Rough figures, taken from calculations and perturbed at random

baddeleyite (ZrO2), Cl on O's site next to Sc on Zr's site by approximate HSE06 (remark: the host may rearrange around Cl_O(+3)) → charge-conserving binding energy for Cl_O(+3) + Sc_Zr(-1) → Cl_O–Sc_Zr(+2) 1.85 eV
4H-SiC [P63mc], Ti_Si-H_i complex by approximate HSE06 → ε(+1/-1) referenced to the valence band edge 2.3 eV